These calculated values have been blurred a little, so none is exact.

The binding energy (positive if they attract) (Fermi level at the host's own trapped hole's level) for a missing oxygen atom adjacent to magnesium replacing hafnium in m-HfO2 (remark: the host may rearrange around Mg_Hf–v_O(+2); the host may rearrange around Mg_Hf(+2)), according to approximate HSE06, is about 0.43 eV.
Turning to hydrogen in an interstitial position adjacent to carbon replacing boron in hexagonal BN, the approximate HSE06 transition level above valence band (+2/0) amounts to 1.96 eV.
System: a missing oxygen atom adjacent to fluorine replacing oxygen in rutile TiO2 (remark: sensitive to the host's soft mode); functional: approximate HSE06; binding energy (positive if they attract) (between neutral defects): about 0.37 eV.
Our approximate r2SCAN estimate of the metastable transition level above valence band (-1/-2) for phosphorus replacing silicon adjacent to arsenic replacing silicon in alpha-quartz SiO2 (P3221) (remark: the host may rearrange around As_Si–P_Si(-2)) is 5.36 eV.
Based on approximate r2SCAN+rVV10 with HSE06 band edges, the electron barrier from the lower sheet into the upper for the 2D heterostructure PtS2/PtTeS is estimated at 0.94 eV.
The valence offset (film less substrate) obtained with approximate r2SCAN+rVV10 with HSE06 band edges for a SiO2(100) (P43212)/Na2Te(111) (Fm-3m) junction is about -3.68 eV.
Property: upper bound on the migration barrier (in all three dimensions); system: tungsten interstitial migration in GeO2 (P42/mnm, rutile, q = +6) (remark: r2SCAN's barrier changed by -0.87 eV from the smaller supercell to the larger, so it may not be converged in the cell's size; In r2SCAN a form with the displaced host atom further from the guest, or the host further rearranged, lies up to 0.9 eV below the lowest compact form); approximate r2SCAN value: 1.80 eV.
The approximate HSE06 number for the binding energy (positive if they attract) (between neutral defects) of nitrogen replacing oxygen adjacent to nitrogen replacing oxygen in HfSiO4 (I41/amd) is 1.27 eV.
Question: For a silicon–oxygen divacancy in HfSiO4 (I41/amd) (remark: the host may rearrange around v_O–v_Si(+1); v_O–v_Si can rearrange into a lower defect), what is the transition level above valence band (+1/-2) in approximate PBE0? Answer: 3.10 eV.
